compound & symmetry & case & theory & lattice part of the thermal conductivity along c [W m-1 K-1] \\
\hline
Li2SnMoO6 & Pnn2 & at 300 K & ML-r²SCAN & 2.97 \\
Y4Ti4Nb2Ge2O21 & P21, #4 & at 300 K & ML-r²SCAN & 2.14 \\
MgCdO2 & P3m1, #156 & at 300 K & ML-r2SCAN+rVV10 & 13.9 \\
Fe(PdO3)F & P21/c, #14 & at 300 K & ML-r2SCAN+U & 15.5 \\
Sr4Zn6Hg2GeTe10 & R3, #146 & at 300 K & ML-r²SCAN & 0.45 \\
Se3Si2P4 & C2/c, #15 & at 300 K & ML-r2SCAN+rVV10 & 1.52 \\
Ba5Ru4C11O14 & P321, #150 & at 300 K & ML-r²SCAN & 1.79 \\
Ga3Ag5B2O10 & R-3m, #166 & at 300 K & ML-r²SCAN & 4.6 \\